Task: estimate the ML-hybrid DFT (HSE06) result for Ti2LuGdO7 (space group P21, monoclinic).
Answer: optical dielectric constant 4.72